Task: estimate the ML-r²SCAN+rVV10 result for non-crystalline Sn–Ga–Ge–Si (25 at.% Sn, 5 at.% Ga, 35 at.% Ge and 35 at.% Si) (remark: a learned potential made the glass).
Answer: elastic modulus 78 GPa

Task: estimate the ML-DFT-HSE06 result for non-crystalline Al0.63Si0.37Ox (remark: a learned potential made the glass).
Answer: estimated Eg including tail states 5.58 eV

Q: What does ML-r²SCAN+U give for Li2CuFeRh4O9 (space group Cm, #8)?
A: The E_f is -1.28 eV atom⁻¹.

Task: estimate the ML-r²SCAN+rVV10 result for amorphous Si37B36Al27 oxide (remark: a learned potential made the glass).
Answer: elastic modulus 57 GPa

Q: What does ML-DFT-r2SCAN give for a TaSi2 contact on ZnO(000-1)?
A: The interfacial energy is -0.06 J/m².

Task: estimate the ML-DFT-HSE06 result for Ca4Pd2HfO8 (space group I-4m2, #119).
Answer: estimated VBM–CBM gap 1.82 eV

Task: estimate the ML-DFT-r2SCAN result for LaBi2O3F3 (space group P42/m).
Answer: rigidity modulus 34.9 GPa

Task: estimate the ML-DFT-r2SCAN result for cadmium in aluminum at 450 K.
Answer: ΔG_seg (bulk → GB) -0.39 eV

Q: What does ML-DFT-r2SCAN give for LaGa9B14Rh15 (space group P2/m)?
A: The plasma energy is 2.75 eV.

Q: What does ML-DFT-HSE06 give for amorphous As93Sc7 oxynitride with 27% N (remark: a learned potential made the glass)?
A: The estimated Eg including tail states is 3.34 eV.

Q: What does ML-DFT-r2SCAN give for RuPdP (space group F-43m, #216)?
A: The resistivity ρ at 300 K is 5.2 μΩ cm.

Task: estimate the ML-r²SCAN, quasi-harmonic to first order result for PrTl2 (space group Cmmm).
Answer: r²SCAN orientation-averaged coefficient of linear thermal expansion at 300 K 18.7 ppm/K

Q: What does ML-r²SCAN+rVV10 with HSE06 band edges give for an As_Se center in indium monoselenide (space group R3m, #160) (remark: further charges may be stable)?
A: The (0/-) CTL above the VBM is 0.07 eV.

Task: estimate the ML-DFT-r2SCAN result for Sr2La7Ga29Ir28 (space group P4_2/n, #86).
Answer: plasma energy 2.35 eV

Task: estimate the ML-DFT-r2SCAN result for a-W–Ti (66 at.% W and 34 at.% Ti) (remark: a learned potential made the glass; the modulus is about 15% above a fully relaxed glass's).
Answer: elastic modulus 163 GPa

Task: estimate the ML-DFT-HSE06 result for Te2AuAl2As3 (space group P-1, #2).
Answer: estimated VBM–CBM gap 0.92 eV